Estimated by a model fitted to DFT

ML-estimated r2SCAN+rVV10 run on Fm-3m Pb(111)/Fm-3m Ir(100) stack finished: work of separation = 3.4 J/m²
ML-estimated r2SCAN+rVV10 run on Ta(110) deposited on Pt-ended PtCoO2(0001) (remark: this method has passed no lab check, and failed one on pairs that react) finished: work of separation = 7.09 J/m²
ML-estimated r2SCAN+rVV10 run on Fm-3m NbN(100) on P4/mbm KAlF4(001) (remark: this method failed a lab check: work of separation) finished: work of separation = 0.22 J/m²
ML-estimated r2SCAN+rVV10 run on Cmc21 BaMgF4(010) on I-42d ZnSnP2(110) finished: work of separation = 0.58 J/m²
ML-estimated r2SCAN+rVV10 run on Fd-3m NdPt2(111) on Fm-3m Ir(110) finished: work of separation = 4.66 J/m²
ML-estimated r2SCAN+rVV10 run on P-6m2 GaSe(0001)/P42/mnm SnO2(100) stack finished: work of separation = 0.33 J/m²
ML-estimated r2SCAN+rVV10 run on P63/mmc PdTe(10-10)/Im-3m V(100) stack finished: work of separation = 3.32 J/m²
ML-estimated r2SCAN+rVV10 run on Immm LiC(101) on I41/amd TbAsO4(100) finished: work of separation = 0.63 J/m²
ML-estimated r2SCAN+rVV10 run on R-3m CuRhO2(10-14)/P3121 BiPO4(0001) stack finished: work of separation = 0.96 J/m²
ML-estimated r2SCAN+rVV10 run on Pm-3m YZn(100)/Fm-3m Co2MnSi(211) stack finished: work of separation = 3.34 J/m²
ML-estimated r2SCAN+rVV10 run on P3121 GeO2(10-11) on F-43m GaSb(110) finished: work of separation = 0.94 J/m²
ML-estimated r2SCAN+rVV10 run on C2/m MnPS3(001) on P21/m V2O5(001) finished: work of separation = 0.22 J/m²